Surrogate-model predictions

| Compound | Theory | Remark | Result |
|---|---|---|---|
| P-6m2 NbN(10-12)/Fm-3m CaSe(100) | ML-predicted r²SCAN+rVV10 | this method failed a lab check: work of separation | work of interfacial separation 1.84 J m-2 |
| Im-3m Ta(110)/P21/m ZrTe3(10-1) | ML-predicted r²SCAN+rVV10 | - | work of interfacial separation 2.44 J m-2 |
| P6/mmm NbB2(10-11)/Pm-3m Ni3Ge(111) | ML-predicted r²SCAN+rVV10 | - | work of interfacial separation 3.57 J m-2 |
| GaPO4(01−12) (berlinite type)/Ru(0001) interface | ML-predicted r²SCAN+rVV10 | this method failed a lab check: a work of adhesion's change between two substrates | work of separation (WoS) 1.3 J m-2 |
| Pnma CaTiO3(010)/P4/nmm SrTiN2(001) | ML-predicted r²SCAN+rVV10 | - | work of interfacial separation 2.91 J m-2 |
| 4H SiC(11-20) on C2/c YNbO4(010) | ML-predicted r²SCAN+rVV10 | - | work of interfacial separation 2.62 J m-2 |
| P4/mbm Ta3B2(100) on Fm-3m Ni(100) | ML-predicted r²SCAN+rVV10 | - | work of interfacial separation 4.81 J m-2 |
| Pm-3m TbMg(100)/Fm-3m YSe(100) | ML-predicted r²SCAN+rVV10 | - | work of interfacial separation 1.44 J m-2 |
| I-42d CuAlTe2(001)/R-3m RbSmO2(0001) | ML-predicted r²SCAN+rVV10 | - | work of interfacial separation 0.46 J m-2 |
| P63mc AlN(10-10)/P63/mmc BaNiO3(10-10) | ML-predicted r²SCAN+rVV10 | - | work of interfacial separation 0.87 J m-2 |
| Pm-3m TlCl(110)/Fd-3m La2Hf2O7(110) | ML-predicted r²SCAN+rVV10 | - | work of interfacial separation 0.64 J m-2 |
| Fm-3m SrCl2(110) on Pnma SrCO3(101) | ML-predicted r²SCAN+rVV10 | - | work of interfacial separation 0.57 J m-2 |
| Fd-3m ScNi2(111) on R-3m YOF(0001) | ML-predicted r²SCAN+rVV10 | this method failed a lab check: work of separation | work of interfacial separation 0.89 J m-2 |
| Pm-3m HoTl(110) on Ia-3 Dy2O3(110) | ML-predicted r²SCAN+rVV10 | this method failed a lab check: work of separation | work of interfacial separation 1.98 J m-2 |
| P4/mmm TiAl(101)/R-3c NaNO3(0001) | ML-predicted r²SCAN+rVV10 | this method failed a lab check: work of separation | work of interfacial separation 3.03 J m-2 |
| P42/mmc PtS(101)/Pca21 ZrO2(100) | ML-predicted r²SCAN+rVV10 | - | work of interfacial separation 1.04 J m-2 |